# Machine-learning estimates for known or invented materials (not first-principles results)

| Crystal | Symmetry | System | Functional | Remark | Result |
|---|---|---|---|---|---|
| In0.5Ga0.5As0.5Sb0.5/ZnCdS (Zn content 18.75%), coherently strained to (001)-oriented GaAs | - | - | ML-HSE06 + spin-orbit coupling | this method failed a lab check | band offset VBM(In0.5Ga0.5As0.5Sb0.5) − VBM(Zn0.1875Cd0.8125S) 2.10 eV |
| monoclinic GeMnTi6 | C2/m | - | ML-r2SCAN meta-GGA | - | B_0 113 GPa |
| hexagonal Cl3O6Pr3U | P6_3/m | (20-21) facet | ML-r2SCAN meta-GGA | 4f levels left out | VBM depth below vacuum 6.60 eV |
| hexagonal AgNb6S8 | P-6 | (10-10) facet | ML-r2SCAN meta-GGA | - | WF 4.26 eV |
| CdZnTe2 (001) [zincblende (100)] on NbC (100) | - | - | ML-r2SCAN+rVV10 | this method failed a lab check | interface separation energy 0.79 J/m^2 |
| Zr4Ru2Ir | R-3m | - | ML-r2SCAN meta-GGA | - | intraband plasma frequency 4.30 eV |
| triclinic BiIn3S6 | P-1 | - | ML-r2SCAN meta-GGA | - | E_f -0.66 eV atom⁻¹ |
| triclinic CaO12Tl4U3 | P1 | - | ML-r2SCANh | - | high-frequency dielectric constant 4.75 |
| Li in Ag at 800 K | - | - | ML-r2SCAN meta-GGA | - | ΔG_seg (bulk → GB) -0.09 eV |
| Sb/InGaP2 (001) interface | - | - | ML-r2SCAN meta-GGA | - | areal energy density of the interface 0.52 J/m^2 |
| a-Sb59Sn17Ga16Ge8 | - | - | ML-r2SCAN+rVV10 | a learned potential made the glass | energy of formation from the elements 0.08 eV atom⁻¹ |
| ScMnRh2 | P4/mmm | - | ML-r2SCAN meta-GGA | - | E_f -0.79 eV atom⁻¹ |
| trigonal AgBr6CsRu | P-3 | - | ML-r2SCAN+rVV10 | - | electron effective mass m* 7.6 mₑ |
| NaTaO3/Ba0.5Sr0.5TiO3, coherently strained to (001)-oriented LaAl0.75Sc0.25O3 | - | - | an ML model of a dielectric-dependent hybrid + spin-orbit coupling | this method failed a lab check | band offset CBM(Ba0.5Sr0.5TiO3) − CBM(NaTaO3) -0.45 eV |
| orthorhombic BaGaNaS3 | Pnma | (1 2 1) facet | ML-r2SCAN meta-GGA | - | surface energy σ 0.47 J/m^2 |
| PbI2 (0001) [4H polytype]/Mg3Nb6O11 (11-20) heterojunction | - | - | ML-r2SCAN+rVV10 with HSE06 band edges | - | band offset VBM(PbI2) − VBM(Mg3Nb6O11) -2.07 eV |
| orthorhombic CrO8Ti3 | Pmmm | - | ML-r2SCAN meta-GGA | - | B_0 235 GPa |
| hafnium in nickel at 600 K | - | - | ML-r2SCAN meta-GGA | - | ΔG_seg (bulk → GB) -0.90 eV |
| a-Se87Si8Sb5 | - | - | ML-r2SCAN+rVV10 | a learned potential made the glass | energy of formation from the elements -0.04 eV atom⁻¹ |
| orthorhombic Fe2P | Pnma | (2 1 0) facet | ML-r2SCAN meta-GGA | - | surface energy σ 1.59 J/m^2 |
| orthorhombic GeKO11PTb4 | Pccm | - | ML-r2SCAN meta-GGA | - | static ε_r 13.1 |
| triclinic As2Ba6BrCl2Rh | P-1 | at T = 300 K | ML-r2SCAN+rVV10 | - | phonon thermal conductivity of the isotopically pure crystal 1.01 W/(m K) |
| tetragonal Be4S3Sb2Si | I-4m2 | - | ML-r2SCAN meta-GGA | - | B_0 78 GPa |
| In3Ge9N16 | P21/m | - | ML-r2SCANh | - | E_f -0.05 eV atom⁻¹ |